These calculated values have been blurred a little, so none is exact.

For the In_Si defect coordinated to 1 Ti and 4 Si at site 1 in plane 2 of Si/a-Ti0.50Si0.50 junction sample 2, the approximate r2SCAN (VASP, relaxed, spin orbit: False) shift of the electron barrier is 0.10 eV.
When Al on Zn's site next to Cl on O's site in wurtzite ZnO (P63mc) is treated with approximate DFT-r2SCAN, the lowest energy found relative to the nearest pair (charge +2, 3.23 Å apart) is about -0.3 eV.
The predicted energy relative to the main interface site (as an interstitial, in the interior of Ge) for Li as an interstitial at the interface of Si0.5Ge0.5 on Ge(001) (1.55×10¹⁴ per cm²) (remark: the alloy is an ordered stand-in), using approximate DFT-r2SCAN, is 0.11 eV.
This section concerns a VS2 contact to 1L PdSe2, whose unrelaxed work of separation in approximate r2SCAN+rVV10 is 0.40 J/m².
For a system consisting of a complex of the H interstitial and the H interstitial in baddeleyite-type HfO2, the approximate DFT-r2SCAN binding energy (positive if they attract) (H_i(-1) + H_i(-1) → H_i–H_i(-2)) is -0.30 eV.
Result for Na_i at the Ge/Si(110) heterointerface (at a coverage of 1.59 × 10¹⁴ atoms cm⁻²), approximate DFT-r2SCAN level, partition energy (inside Ge less inside Si): -0.42 eV.
The approximate DFT-r2SCAN segregation energy (from the interior of In0.5Al0.5P) for the In0.5Al0.5P/In0.5Ga0.5P(001) heterojunction with an interfacial O_P defect (at a coverage of 1.55 × 10¹⁴ atoms cm⁻²) is -0.03 eV.
The approximate r2SCAN+rVV10 functional places the work of separation for CuInO2(11-20) grown on NdPdBi(110) at about 2.3 J/m².
Our approximate r2SCAN+rVV10 with HSE06 band edges estimate of the valence offset (film less substrate) for a tetragonal HfO2(101)/Y3TaO7(110) junction is about -0.07 eV.
At the approximate DFT-HSE06 level, the migration barrier (in all three dimensions) for Au migration by the interstitial mechanism in SiC (F-43m, 3C, charge +1) is about 2.0 eV.
With the approximate DFT-HSE06 functional, the migration barrier (in all three dimensions) for interstitial Ge (Ge_i) diffusion in BAs (F-43m, zinc-blende, neutral charge state) works out to 2.14 eV.
Going by approximate r2SCAN+rVV10, the work of separation for Bi2MgO6(100) grown on cubic C(100) should be about 2.70 J/m².
We report the approximate DFT-r2SCAN unrelaxed work of separation for crystalline V3HfN4 deposited on a-HfSiO4 (remark: a learned potential made the glass) as about 1.27 J/m².
Evaluating the electron barrier for LiAlGe(110) with a Pd3S(001) overlayer (remark: this method failed a lab check: a barrier's change between two metals on one substrate) with approximate r2SCAN+rVV10 with HSE06 band edges gives 0.24 eV.
Our approximate DFT-HSE06 estimate of the binding energy (positive if they attract) (between neutral defects) for W on Hf's site next to Zr on Hf's site in monoclinic HfO2 (P21/c) is 0.41 eV.
We report the approximate DFT-r2SCAN migration barrier (in all three dimensions) for interstitial Ta (Ta_i) diffusion in InP (F-43m, zinc-blende, 4+ charge state, unpaired electrons: 1) as 2.2 eV.
Method: approximate DFT-HSE06; property: binding energy (positive if they attract) (between neutral defects); structure: a complex of a substitutional Y impurity at the Hf site and the Cu interstitial in monoclinic HfO2 (P21/c); value: 5.14 eV.
